Surrogate-model predictions

## C2/m NbAs2(10-1) on R-3m NaInS2(10-14)
ML-r2SCAN+rVV10 results
remark: this method failed a lab check: work of separation
work of separation: 0.44 J/m²

## Zr$_{3}$Al$_{3}$C$_{5}$(0001) [P6$_{3}$/mmc] grown on TiRu(111) [Pm$\bar{3}$m]
ML-r2SCAN+rVV10 results
work of separation: 3.47 J/m²

## Pt(111) [Fm$\bar{3}$m] grown on VP(10$\bar{1}$0) [P6$_{3}$/mmc]
ML-r2SCAN+rVV10 results
work of separation: 3.73 J/m²

## I4/mmm VNi3(001) on Pm-3m PrMg(100)
ML-r2SCAN+rVV10 results
work of separation: 3.31 J/m²

## NiS(10$\bar{1}$1) [R3m] grown on TiSi$_{2}$(111) [Fddd]
ML-r2SCAN+rVV10 results
work of separation: 2.04 J/m²

## Pd$_{4}$S(100) [P$\bar{4}$2$_{1}$c] grown on CdCN$_{2}$(11$\bar{2}$0) [R$\bar{3}$m]
ML-r2SCAN+rVV10 results
remark: this method failed a lab check: work of separation
work of separation: 1.29 J/m²

## Y$_{4}$C$_{5}$(110) [Pbam] grown on Ru$_{7}$B$_{3}$(10$\bar{1}$0) [P6$_{3}$mc]
ML-r2SCAN+rVV10 results
work of separation: 3.38 J/m²

## Sn(100) deposited on Ta$_{2}$O$_{5}$(111) (B-type pentoxide type)
ML-r2SCAN+rVV10 results
remark: this method failed a lab check: a work of adhesion's change between two substrates
work of separation: 0.46 J/m²

## RuO$_{2}$(101) [P4$_{2}$/mnm] grown on Mo(110) [Im$\bar{3}$m]
ML-r2SCAN+rVV10 results
work of separation: 4.48 J/m²

## Ni(100) [Fm$\bar{3}$m] grown on CaF$_{2}$(111) [Fm$\bar{3}$m]
ML-r2SCAN+rVV10 results
remark: this method failed a lab check: work of separation
work of separation: 0.58 J/m²

## P-6m2 TaN(10-10) on P42/nmc HgI2(001)
ML-r2SCAN+rVV10 results
remark: this method failed a lab check: work of separation
work of separation: 0.26 J/m²

## Ca(111) deposited on YSi(010) (CrB type)
ML-r2SCAN+rVV10 results
remark: this method has passed no lab check, and failed one on pairs that react
work of separation: 1.21 J/m²

## TaB$_{2}$(10$\bar{1}$2) [P6/mmm] grown on ScPtSb(110) [F$\bar{4}$3m]
ML-r2SCAN+rVV10 results
remark: this method failed a lab check: work of separation
work of separation: 2.93 J/m²

## PdCoO$_{2}$(01$\bar{1}$5) [R$\bar{3}$m] grown on AuSn(10$\bar{1}$0) [P6$_{3}$/mmc]
ML-r2SCAN+rVV10 results
work of separation: 2.01 J/m²

## P-3m1 Sm2O2S(0001) on P-3m1 Ba3MgNb2O9(0001)
ML-r2SCAN+rVV10 results
work of separation: 1.09 J/m²

## Ti$_{2}$GaC(0001) [P6$_{3}$/mmc] grown on Hf$_{5}$Ge$_{3}$(10$\bar{1}$0) [P6$_{3}$/mcm]
ML-r2SCAN+rVV10 results
work of separation: 4.18 J/m²

## Rh(111) [Fm$\bar{3}$m] grown on BiOCl(001) [P4/nmm]
ML-r2SCAN+rVV10 results
remark: this method failed a lab check: work of separation
work of separation: 0.6 J/m²

## Fe$_{4}$N(100) [Pm$\bar{3}$m] grown on TbTe(100) [Fm$\bar{3}$m]
ML-r2SCAN+rVV10 results
work of separation: 2.14 J/m²

## MnPd(110) [P4/mmm] grown on RbYS$_{2}$(10$\bar{1}$1) [R$\bar{3}$m]
ML-r2SCAN+rVV10 results
remark: this method failed a lab check: work of separation
work of separation: 0.77 J/m²

## NdMg$_{2}$(100) [Fd$\bar{3}$m] grown on Sr$_{2}$TiO$_{4}$(001) [I4/mmm]
ML-r2SCAN+rVV10 results
remark: this method failed a lab check: work of separation
work of separation: 1.45 J/m²

## VP(10$\bar{1}$0) [P6$_{3}$/mmc] grown on WN(10$\bar{1}$0) [P$\bar{6}$m2]
ML-r2SCAN+rVV10 results
work of separation: 1.24 J/m²

## NdSe(100) [Fm$\bar{3}$m] grown on V$_{3}$B$_{4}$(112) [Immm]
ML-r2SCAN+rVV10 results
work of separation: 2.07 J/m²

## Fe$_{3}$Al$_{2}$Si$_{4}$(010) [Cmcm] grown on TaSb$_{2}$(001) [C2/m]
ML-r2SCAN+rVV10 results
work of separation: 3.57 J/m²

## CaPtO$_{3}$(110) [Cmcm] grown on Bi$_{2}$Se$_{3}$(0001) [R$\bar{3}$m]
ML-r2SCAN+rVV10 results
work of separation: 0.44 J/m²